Task: estimate the ML-r²SCAN+rVV10 result for W(100) (Pm-3n)/BAs(110) (F-43m) (remark: this method failed a lab check).
Answer: work of separation 3.49 J m-2

Task: estimate the ML-r²SCAN+rVV10 result for Pnma BaCu2Se2(101) on Fm-3m CaO(100) (remark: this method failed a lab check).
Answer: work of separation 0.71 J m-2

Task: estimate the ML-r²SCAN+rVV10 result for Co3O4(110) (Fd-3m)/SnZrO3(001) (Pbam) (remark: this method failed a lab check).
Answer: work of separation 1.67 J m-2

Task: estimate the ML-r²SCAN+rVV10 result for Im-3m Cr(110) on P63/mmc AlTi4N3(0001), fit 2 (remark: this method failed a lab check).
Answer: work of separation 5.02 J m-2

Q: What does ML-r²SCAN+rVV10 give for Cmcm YGe3(001) on F-43m AlAs(110) (remark: this method failed a lab check)?
A: The work of separation is 1.02 J m-2.

Task: estimate the ML-r²SCAN+rVV10 result for NdGa2(10-11) (P6/mmm)/B6As(10-11) (R-3m) (remark: this method failed a lab check).
Answer: work of separation 2.59 J m-2

Q: What does ML-r²SCAN+rVV10 give for InGaAs2(100) (P-4m2) [zincblende (110)]/CdTe(110) (F-43m) (remark: this method failed a lab check)?
A: The work of separation is 0.63 J m-2.

Task: estimate the ML-r²SCAN+rVV10 result for TaP(001) (I4_1md)/SrS2(112) (I4/mcm) (remark: this method failed a lab check).
Answer: work of separation 2.89 J m-2